Values estimated by a neural network for known or invented materials (not first-principles results)

Crystal  Functional  Interface energy [J m⁻²]
ZrAg/AlGaAs2(110) Schottky contact  ML-r2SCAN meta-GGA  -0.29
Ru2P on BeTe(001)  ML-r2SCAN meta-GGA  1.06